Neural-network predictions

formula & theory & remark & density [g/cm³] \\
\hline
amorphous Ca74Zr22B4 oxide & ML-r²SCAN+rVV10 & a learned potential made the glass & 3.5 \\
Se$_{80}$Ga$_{11}$Ag$_{9}$ glass & ML-r²SCAN+rVV10 & a learned potential made the glass & 4.9 \\
Sc$_{2}$O$_{3}$/SiO$_{2}$-doped HfO$_{2}$ glass (5.8 mol% Sc$_{2}$O$_{3}$ and 5.3 mol% SiO$_{2}$) & ML-r²SCAN+rVV10 & a learned potential made the glass & 8.6 \\
MgO/Al$_{2}$O$_{3}$-doped ZrO$_{2}$ glass (7.4 mol% MgO and 6.4 mol% Al$_{2}$O$_{3}$) & ML-r²SCAN+rVV10 & a learned potential made the glass & 5.2 \\